These calculated values have been blurred a little, so none is exact

{"compound": "HfSiO4", "space_group": "I4_1/amd", "system": "F_O–V_Si center", "method": "approximate HSE06", "remark": "F_O–v_Si can rearrange into a lower defect; v_Si(-4) may not be converged; v_Si can rearrange into a lower defect", "binding energy (positive if they attract) (F_O(+1) + v_Si(-4) → F_O–v_Si(-3)) [eV]": 3.64}